Estimates, from a fitted model

# ML-estimated modulus of compression [GPa]; ML-estimated Debye temperature [K]; ML-estimated Vickers hardness [GPa]; ML-estimated volume per atom [Å³]
CaTi0.48Si1.52O5 = 120 620 8.4 12.0
Ti$_{5}$Ge$_{6}$ = 140 460 7.7 16.1
MoRbCsP$_{2}$O$_{9}$ = 30 290 3.64 16.8
CoK$_{2}$O$_{2}$ = 37 270 2.00 19.4
LaBrO$_{4}$ = 67 320 2.77 15.5
Cu$_{0.94}$Tl$_{0.06}$FeS$_{2}$ = 69 290 1.88 18.7
Zr$_{2.26}$Ni$_{2}$Sn$_{0.74}$ = 140 340 10.6 17.3
As2S2O3 = 15 220 1.41 18.4
Al$_{0.89}$Zr$_{0.11}$ = 90 480 3.68 17.1
Te3Pt = 57 200 1.62 26
trigonal As$_{2}$GeO$_{6}$ (P$\bar{3}$1m, #162) = 80 420 6.6 12.2
NaBaO2 = 61 310 3.02 16.9
ZnEu$_{2}$Si$_{2}$ = 57 280 4.29 24
cubic Cu$_{3}$Te$_{2}$Au (I4$_{1}$32, #214) = 63 180 1.52 20
PbCuO$_{3}$ = 54 250 3.67 13.1
La$_{5}$Sc = 29 160 0.500 35
Cs$_{2}$F$_{3}$Cu$_{6}$SClO$_{4}$ = 28 200 2.31 18.3
Sn2HfF8 = 28 220 2.30 16.1
orthorhombic PtAgK$_{3}$S$_{2}$Cl$_{2}$O$_{6}$ (Cmc2$_{1}$, #36) = 24 210 1.74 18.9
SnSi$_{3}$ = 79 410 6.9 23
Nb$_{3}$LaO$_{9}$ = 150 490 7.7 12.8
Nd$_{1.9}$Pr$_{0.1}$Sn$_{2}$O$_{7}$ = 190 490 11.5 13.4
hexagonal SnTi$_{2}$Si (P6$_{3}$/mmc, #194) = 120 410 5.9 17.4
monoclinic OV$_{4}$Cu (P2/c, #13) = 200 440 7.9 12.1